Learned estimates of DFT results for known or invented materials (not simulated directly):

We ran ML-r²SCAN+rVV10 with HSE06 band edges on monolayer SnS on AuIn2(111) (remark: this method failed a lab check) and found that its φBn is 0.83 eV.
We ran ML-r²SCAN+rVV10 with HSE06 band edges on ML MoSSe (Se side down) in contact with ZrSiS (remark: this method failed a lab check) and found that its φBn is 1.25 eV.
When ML TiS3 in contact with Ti2CCl2 is calculated with ML-r²SCAN+rVV10 with HSE06 band edges (remark: this method failed a lab check), the φBn is 0.33 eV.
When ML InSe in contact with PdTe2 is calculated with ML-r²SCAN+rVV10 with HSE06 band edges (remark: this method failed a lab check), the φBn is 0.66 eV.
When ML Bi2Te3 in contact with Re(0001) is calculated with ML-r²SCAN+rVV10 with HSE06 band edges (remark: this method failed a lab check), the φBn is -0.81 eV.
When ML HfS2 in contact with As(01-12) is calculated with ML-r²SCAN+rVV10 with HSE06 band edges (remark: this method failed a lab check), the φBn is 0.25 eV.
We ran ML-r²SCAN+rVV10 with HSE06 band edges on ML HfSe2 in contact with AuAl2(111) (remark: this method failed a lab check) and found that its φBn is 0.21 eV.
When ML BiOCl in contact with ZrTe2 is calculated with ML-r²SCAN+rVV10 with HSE06 band edges (remark: this method failed a lab check), the φBn is 0.32 eV.
We ran ML-r²SCAN+rVV10 with HSE06 band edges on ML WSe2 in contact with Ni(111) (remark: this method failed a lab check) and found that its φBn is 0.83 eV.
We ran ML-r²SCAN+rVV10 with HSE06 band edges on monolayer PdS2 on Ni(111) (remark: this method failed a lab check) and found that its φBn is 0.78 eV.
When ML BiOBr in contact with IrTe2 is calculated with ML-r²SCAN+rVV10 with HSE06 band edges (remark: this method failed a lab check), the φBn is 0.17 eV.
When monolayer arsenene on Sc(0001) is calculated with ML-r²SCAN+rVV10 with HSE06 band edges (remark: this method failed a lab check), the φBn is 1.18 eV.
We ran ML-r²SCAN+rVV10 with HSE06 band edges on ML TiS3 in contact with VSe2 (remark: this method failed a lab check) and found that its φBn is 0.55 eV.
When monolayer Sb2Te3 on NbSe2 is calculated with ML-r²SCAN+rVV10 with HSE06 band edges (remark: this method failed a lab check), the φBn is 0.55 eV.
We ran ML-r²SCAN+rVV10 with HSE06 band edges on ML PdSe2 in contact with graphite (remark: this method failed a lab check) and found that its φBn is 0.99 eV.
When monolayer HfS2 on Sn(100) is calculated with ML-r²SCAN+rVV10 with HSE06 band edges (remark: this method failed a lab check), the φBn is 0.28 eV.
When ML MoTe2 in contact with TiS2 is calculated with ML-r²SCAN+rVV10 with HSE06 band edges (remark: this method failed a lab check), the φBn is 1.42 eV.
We ran ML-r²SCAN+rVV10 with HSE06 band edges on monolayer GaTe on Ca2N (remark: this method failed a lab check) and found that its φBn is 0.48 eV.
We ran ML-r²SCAN+rVV10 with HSE06 band edges on ML HfSe2 in contact with Ti(11-20) (remark: this method failed a lab check) and found that its φBn is 0.40 eV.
We ran ML-r²SCAN+rVV10 with HSE06 band edges on monolayer MoTe2 on Pd(100) (remark: this method failed a lab check) and found that its φBn is 0.86 eV.
We ran ML-r²SCAN+rVV10 with HSE06 band edges on ML PtSe2 in contact with Cd(0001) (remark: this method failed a lab check) and found that its φBn is 0.55 eV.
We ran ML-r²SCAN+rVV10 with HSE06 band edges on ML MoSe2 in contact with In(001) (remark: this method failed a lab check) and found that its φBn is 0.53 eV.
When ML PtS2 in contact with NbN(100) is calculated with ML-r²SCAN+rVV10 with HSE06 band edges (remark: this method failed a lab check), the φBn is 0.89 eV.
When monolayer GaSe on MoSi2(110) is calculated with ML-r²SCAN+rVV10 with HSE06 band edges (remark: this method failed a lab check), the φBn is 0.62 eV.